# ML estimates for materials that may not exist

| Formula | Functional | Remark | Unrelaxed work of separation [J/m²] |
|---|---|---|---|
| amorphous ZrO$_2$–crystalline Ti$_3$MoC$_4$ interface | ML-DFT-r2SCAN | a learned potential made the glass | 1.53 |
| amorphous SiO$_2$–Be$_3$Mn interface | ML-DFT-r2SCAN | a learned potential made the glass | 1.93 |